{"formula": "non-crystalline Sb0.68S0.32", "xc": "an ML model of a learned potential", "density [g/cm³]": 5.2}
{"formula": "non-crystalline Si0.55Al0.18Mg0.15Ti0.12O1.76", "xc": "an ML model of a learned potential", "density [g/cm³]": 2.5}
{"formula": "non-crystalline Sr0.65La0.22Si0.13O1.24", "xc": "an ML model of a learned potential", "density [g/cm³]": 4.6}
{"formula": "non-crystalline Ge0.25As0.19Se0.34S0.22", "xc": "an ML model of a learned potential", "density [g/cm³]": 3.8}
{"formula": "non-crystalline Ge0.16As0.19Te0.14Se0.51", "xc": "an ML model of a learned potential", "density [g/cm³]": 4.3}
{"formula": "non-crystalline SiScAlOxNy (Si:Sc:Al = 71:16:13, O:N = 70:30)", "xc": "an ML model of a learned potential", "density [g/cm³]": 2.8}
{"formula": "non-crystalline SiAlScOxNy (Si:Al:Sc = 83:13:4, O:N = 63:37)", "xc": "an ML model of a learned potential", "density [g/cm³]": 2.7}
{"formula": "non-crystalline Ge0.08As0.22Sb0.26Te0.16S0.28", "xc": "an ML model of a learned potential", "density [g/cm³]": 4.7}